Surrogate-model predictions

We ran ML-predicted r2SCAN+rVV10 on a film of Na2HgO2(001) on Ba3GeO(010) and found that its interfacial work of separation is 0.7 J/m2.
When Ga(010) on top of V2O5(001) (shcherbinaite structure) is calculated with ML-predicted r2SCAN+rVV10 (remark: this method failed a lab check: a work of adhesion's change between two substrates), the interfacial work of separation is 1 J/m2.
We ran ML-predicted r2SCAN+rVV10 on Ag(111) on top of YB-terminated YB2(11−21) (aluminium diboride structure) (remark: this method has passed no lab check, and failed one on pairs that react) and found that its interfacial work of separation is 1.8 J/m2.
We ran ML-predicted r2SCAN+rVV10 on P63/mmc RhTe(10-10) on Fm-3m K2SiF6(110) (remark: this method failed a lab check: work of separation) and found that its interfacial work of separation is 0.2 J/m2.